Task: estimate the ML-HSE06 result for Y2Ta2Zn4SnO13 (space group P21/m).
Answer: estimated band gap Eg 3.38 eV

Task: estimate the ML-HSE06 result for Ba3NiSb2 (space group Pnma).
Answer: estimated band gap Eg 0.56 eV

Task: estimate the ML-HSE06 result for Mg6CuMo3Cl25F (space group C2/m).
Answer: estimated band gap Eg 1.13 eV

Task: estimate the ML-HSE06 result for wadeite-type K2SnSi3O9.
Answer: estimated band gap Eg 6.04 eV